Surrogate-model predictions

When Fm-3m TiN(100) on P212121 BeO2H2(001) is calculated with ML-predicted r2SCAN+rVV10 (remark: this method failed a lab check: work of separation), the W_sep is 0.53 J/m². We ran ML-predicted r2SCAN+rVV10 on Im-3m Cr(111) on P-3m1 Ni2In3(0001) and found that its W_sep is 3.56 J/m². We ran ML-predicted r2SCAN+rVV10 on a film of Zr5Al3C(10-10) (P6_3/mcm) on ScSi(010) (Cmcm) and found that its W_sep is 2.14 J/m². When Pm-3m PdCu3(110) on Pm-3m ScPt3(100) is calculated with ML-predicted r2SCAN+rVV10, the W_sep is 3.38 J/m². When a film of Ag2F(01-11) (P-3m1) on Cu2SiSe3(010) (Cc) is calculated with ML-predicted r2SCAN+rVV10 (remark: this method failed a lab check: work of separation), the W_sep is 0.9 J/m². We ran ML-predicted r2SCAN+rVV10 on the corundum-type In2O3(01−12)/Hf(0001) interface (remark: this method failed a lab check: a work of adhesion's change between two substrates) and found that its W_sep is 4.94 J/m². When a film of YAg(111) (Pm-3m) on NdZn(100) (Pm-3m) is calculated with ML-predicted r2SCAN+rVV10, the W_sep is 2.36 J/m². We ran ML-predicted r2SCAN+rVV10 on a film of MoP(0001) (P-6m2) on Ga2O3(0001) (R-3c) (remark: this method failed a lab check: work of separation) and found that its W_sep is 2.2 J/m².